Rh13H20BrN3O2 [P-1] by ML-r2SCAN+rVV10 -> predicted VBM–CBM gap 0.0 eV
Er4Co3B16 [C2, monoclinic] by ML-DFT (r2SCAN) -> ΔH_f -0.6 eV per atom